Calculated results with some random noise added

approximate HSE06 hybrid DFT run on monoclinic hafnium dioxide, Zr(Hf)–v(Hf) center (remark: the host may rearrange around Zr_Hf–v_Hf(-1); the host may rearrange around v_Hf(-1)) finished: binding energy Eb (Zr(Hf)⁰ + v(Hf)⁻¹ ⇌ (Zr(Hf)-v(Hf))⁻¹, positive = bound) = 0.21 eV
approximate HSE06 hybrid DFT run on monoclinic zirconium oxide, Ge(Zr)–Mg(Zr) center (remark: the host may rearrange around Ge_Zr–Mg_Zr(0)) finished: binding energy Eb (neutral defects, positive = bound) = 0.14 eV